Machine-learning estimates, not calculations

According to estimated r2SCAN+rVV10, beryllium oxide (112̄0) grown on lead telluride (110) has an interfacial work of separation of 0.41 J m⁻².

At the estimated r2SCAN+rVV10 level, TmAu (100) grown on monoclinic bismuth vanadate (010) (remark: this method failed a lab check: work of separation) shows an interfacial work of separation of 2.87 J m⁻².

According to estimated r2SCAN+rVV10, P63/mmc NiSb(10-11) on Cmmm BiTi8O7(010) has an interfacial work of separation of 1.98 J m⁻².

At the estimated r2SCAN+rVV10 level, thorium (111) grown on AuSn (0001) shows an interfacial work of separation of 2.99 J m⁻².

At the estimated r2SCAN+rVV10 level, hafnium trisulfide (001) grown on cesium hexachloroplatinate (110) shows an interfacial work of separation of 0.17 J m⁻².

At the estimated r2SCAN+rVV10 level, iridium oxide (100) grown on nickel disilicide (110) shows an interfacial work of separation of 3.14 J m⁻².

According to estimated r2SCAN+rVV10, P4/mbm YB4(100) on I41/amd Sn(110) has an interfacial work of separation of 2.14 J m⁻².

According to estimated r2SCAN+rVV10, scandium monosulfide (100) grown on GeAsSe (001) (remark: this method failed a lab check: work of separation) has an interfacial work of separation of 0.79 J m⁻².

According to estimated r2SCAN+rVV10, Ag₃Sn (001) grown on Bi₂Te₂Se (0001) (remark: this method failed a lab check: work of separation) has an interfacial work of separation of 0.45 J m⁻².

According to estimated r2SCAN+rVV10, thallium indium diselenide (110) grown on calcium sulfide (100) has an interfacial work of separation of 0.49 J m⁻².

According to estimated r2SCAN+rVV10, tungsten disilicide (110) grown on Nb₃B₂ (110) has an interfacial work of separation of 4.56 J m⁻².

According to estimated r2SCAN+rVV10, MgPd (111) grown on boron arsenide (111)B (remark: this method failed a lab check: work of separation) has an interfacial work of separation of 2.68 J m⁻².